To the reader: each result here is what a machine-learned model estimates the named functional would give, not a calculation or measurement. Some random noise has been added.

The ML-predicted r2SCAN+rVV10 prediction for the relaxed work of separation of Au(001) in contact with ReB2(10-10) (rhenium diboride structure) across an interface containing an amount of O equivalent to 1/2 ML (remark: this method has passed no lab check, and failed one on pairs that react) is about 1.46 J/m2.
For Te substituting for C and an extra Sc atom between lattice sites on neighbouring sites in 4H-SiC (remark: all defects neutral), ML-predicted HSE06 gives the defect-defect binding energy as -0.2 eV.
For a system consisting of the In(101)-on-N-ended Ta2N(-12-11) (ε-Fe2N structure) interface carrying B at 8.8 atoms per nm² (remark: not checked against measurements), the ML-predicted r2SCAN separation energy per unit area (after relaxation, impurity kept on the side that minimizes the energy) is 1.3 J/m².
The interstitial detachment energy (cost of moving the added interstitial far from the cluster, all species neutral) for the Ta_i defect attached to a vacancy with one C on neighbouring lattice sites in Ge (Fd-3m), according to ML-predicted HSE06, is about 4.9 eV.
In the ML-predicted r2SCAN description of substitutional Te on the Si site at the interface of SiGe(001) with an overlayer of ErGa2 (relaxed from COD 1525485) (remark: an idealized interface), the interfacial dopant segregation energy is -2.0 eV.
With the ML-predicted r2SCAN functional, the work of separation (relaxed, with the impurity staying on whichever surface gives the lower energy) for Ni(111) on cubic perovskite-type KTaO3(110) with Cl at 0.56 monolayer coverage between them (remark: not checked against measurements) works out to 0.2 J/m².
Modelling the interface between Pb(111) and B-ended ZrB2(0001) (aluminium diboride structure) containing 3.8 atoms of B per square nanometre (remark: this method has passed no lab check, and failed one on pairs that react) with ML-predicted r2SCAN+rVV10, one finds that the relaxed interfacial work of separation is 0.9 J/m².
Checked the ML-predicted HSE06 total complex binding energy (summed formation energies of the neutral constituents minus that of the neutral cluster) for a dopant-vacancy complex of composition AsSb2V in germanium and got 4.6 eV.
Evaluating the pair binding energy for SiGe, ordered as zinc blende (the real alloy is random) containing one Zr atom in place of a host Ge atom and As at a site normally held by Si as nearest neighbours (remark: all defects neutral) with ML-predicted HSE06 gives 1.3 eV.
In the ML-predicted HSE06 description of Ge with Re at a site normally held by Ge sitting right next to an extra Pd atom between lattice sites, the pair binding strength (energy by which the neutral pair lies below its separate neutral constituents) is 1.7 eV.
